Be7Al3Ge14H7S22 (Pnma); ML-r2SCAN+rVV10; modulus of rigidity (G) 23 GPa
a-Ba2Ga2O5/AlGaAs2 gate stack; ML-r2SCAN with hybrid band edges (remark: a learned potential made the glass; this method failed a lab check); electron barrier height 0.6 eV